# Values estimated by a neural network for possibly hypothetical materials

When Zn(0001) deposited on La-terminated La₂SiO₅(010) is calculated with ML-r2SCAN+rVV10 (remark: this method failed a lab check), the θc is 77 °.
When Y₃GaTe₆ in Cmc2₁, No. 36 is calculated with ML-r2SCAN+rVV10 and r2SCAN, the polaron effective mass m*p (electron) is 0.65 m0.
We ran ML-r2SCAN+rVV10 on Sr3Ge2Sb2 in Immm and found that its ωp,max is 4.13 eV.
We ran ML-r2SCAN on Ag₃RuIn in C2/m, No. 12 and found that its daylight transmittance of a 10 nm film is 21.6 %.